Machine-learning estimates, not calculations

ML-estimated HSE06 gives phosphorus in place of one carbon atom next to interstitial hydrogen in diamond a binding energy for E_F pinned at the valence band's top of -1.22 eV.
estimated HSE06 predicts that Al on Zn's site next to Mg on Ga's site in InGaZnO4 (P2/m) (an ordered alloy) has a reaction energy gain for Al_Zn(+1) + Mg_Ga(0) → Al_Zn–Mg_Ga(+1) of 0.07 eV.
surrogate HSE06 gives a complex of a Fe atom occupying an Al site and a Cu_i interstitial in α-Al2O3 a pair binding energy for a Fermi level at the valence band's top of -1.5 eV.
estimated HSE06 predicts that a complex of a Ca atom occupying a Si site and a K atom at an interstitial site in quartz (SiO2) (P3221) has a Fermi-level-dependent binding energy at the valence band's top of 0.12 eV.
ML-estimated HSE06 gives a nearest-neighbor pair of a Na atom at an interstitial site and Mo replacing a Si atom in 4H-SiC (P63mc) an energy gain upon Mo_Si(+2) + Na_i(+1) → Mo_Si–Na_i(+3) of -0.64 eV.
estimated HSE06 predicts that the Ba-on-Hf substitution paired with F at a site normally held by O at nearest-neighbour distance in polar orthorhombic HfO2 has a binding energy of the pair in charge state +2 of 0.45 eV.
ML-predicted HSE06 predicts that a complex of a Cr atom at an interstitial site and an extra, interstitial Si atom in diamond cubic Si (Fd-3m) has a complex binding energy with E_F at the conduction band's bottom of 2.23 eV.
ML-predicted HSE06 gives a vacant N site and a single Co interstitial on neighbouring sites in wurtzite GaN (P63mc) a binding energy, neutral complex from neutral partners of 2.09 eV.
ML-estimated HSE06 gives substitutional Ga on the Cd site immediately neighbouring O at a site normally held by Te in sphalerite-type CdTe a binding energy (positive if they attract) (Ga_Cd(+1) + O_Te(0) → Ga_Cd–O_Te(+1)) of 0.03 eV.
estimated HSE06 gives a single Ta atom replacing In directly beside the Ta_In substitutional defect in zinc-blende InP an energy lowering upon pairing, Ta_In(0) + Ta_In(0) → Ta_In–Ta_In(0) of 0.35 eV.
ML-estimated HSE06 predicts that a complex of P in place of one Si atom and a Li_i interstitial in orthorhombic Si2N2O has an energy gain upon P_Si(-1) + Li_i(+1) → P_Si–Li_i(0) of 1.96 eV.
ML-estimated HSE06 gives the 1NN complex of Ti at a site normally held by Zr with a single Fe interstitial in monoclinic ZrO2 a pair binding energy at total charge -2 of 0.4 eV.
ML-predicted HSE06 gives the first-neighbour pair formed by Mn occupying one Al site and a single H interstitial in wurtzite AlN a complex binding energy for total charge 0 of 1.31 eV.